Estimates, from a fitted model

For each compound: ML-estimated band gap [electron volts]; ML-estimated thermal conductivity κ [W m⁻¹ K⁻¹]; ML-estimated polycrystalline Young's modulus [GPa]; ML-estimated melting point T_m [K]; ML-estimated mean atomic volume [Å³/atom]
BiS$_{0.75}$Se$_{0.25}$I | 1.42 0.62 30.9 802 30
Rb2TeI5.82Br0.18 | 1.40 0.436 16.2 792 43
PtTe$_2$Cl (P2$_1$/c, no. 14) | 0.69 1.66 48.6 949 25
Ag$_2$As$_4$S$_{11}$ (C2/m, no. 12) | 1.94 1.38 31.1 651 22
Cs$_3$As$_{1.94}$Bi$_{0.06}$Br$_9$ | 2.52 0.331 18.5 872 36
Cs$_3$Sb$_{0.3}$Ru$_{1.7}$Cl$_9$ (P321, no. 150) | 1.52 0.62 17.2 728 30
Si$_{0.9}$Ga$_{1.1}$LiS$_{3.5}$ | 3.74 2.72 53 1118 21
In$_{1.88}$Ga$_{0.12}$HgS$_4$ | 1.88 1.51 59 1176 23
K$_3$Nb$_2$HS$_{11}$ | 2.17 1.17 25.0 819 24
CrBr$_{0.09}$Cl$_{2.91}$ (R$\bar{3}$, no. 148) | 2.03 1.87 39.3 840 22
Sr$_{0.96}$Ba$_{0.04}$RbB$_3$Se$_6$ | 2.70 0.99 23.4 874 27
Bi2Ti2Se2O5 | 0.96 1.40 107 1333 15.9
Mn$_2$VSbO$_6$ | 2.02 2.57 172 1613 11.3
Pb$_2$SbS$_{0.97}$Se$_{1.03}$I$_3$ | 1.66 0.400 26.7 768 33
K$_4$Ta$_{1.4}$Nb$_{0.6}$S$_{11}$ | 2.19 0.97 24.6 975 26
Sr$_{2.63}$Y$_{0.37}$Ge$_{0.28}$Sb$_{2.72}$Se$_8$ (Pnma, no. 62) | 1.17 0.53 43.1 1072 28
RbB3P2S10 | 3.45 1.80 27.1 761 22
Li$_{4.23}$Cr$_{0.77}$TeO$_6$ | 2.72 2.24 153 1431 9.2
Nb$_{0.04}$Sb$_{0.96}$O$_2$ (Pna2$_1$, no. 33) | 3.11 4.06 134 1355 13.2
KBi(TeS$_3$)$_2$ | 1.56 0.75 29.7 741 27
Sr4Yb2Mn2IrO13 | 1.19 2.28 152 1887 12.5
Tl$_{0.97}$Li$_{0.03}$Te$_{0.5}$Se$_{0.35}$S$_{0.15}$ | 0.63 0.288 27.5 750 30
CdO$_{0.6}$Te$_{0.4}$ | 0.96 1.71 47.6 1247 21
Cs3.97K0.03Cd3CuI12 | 2.42 0.352 16.2 721 43
Eu$_3$Hf$_3$GeS$_{11}$ | 1.70 1.13 76 1582 23
Rb$_4$ZnCl$_6$ | 6.50 0.72 20.4 803 31
Ba0.99Sr0.01GeO2 | 2.93 1.73 70 1361 18.7
CoSbTe | 0.26 5.4 163 1258 21
Yb$_2$BaS$_4$ | 2.43 1.43 80 1891 25
MgCoF4 | 5.40 4.10 114 1343 11.4
Rb$_2$Zn$_3$Sb$_6$Te$_4$S$_9$ | 1.60 0.62 32.9 863 28
RbLi2BTe0.16S2.84 | 3.51 1.13 26.5 841 23